A fitted model's guesses (not first-principles results):

- CsLi2V3Te6S6 [P212121]: ML-r2SCAN+U+rVV10 and HSE06 frequency of the highest polar LO mode 455 cm-1
- SrRh2F8 [C2/m]: ML-r2SCAN and HSE06 frequency of the highest polar LO mode 650 cm-1
- WCrO6 [Amm2]: ML-r²SCAN frequency of the highest polar LO mode 1106 cm-1
- LiMnBO3 [P-6]: ML-r2SCAN+U and HSE06 frequency of the highest polar LO mode 1412 cm-1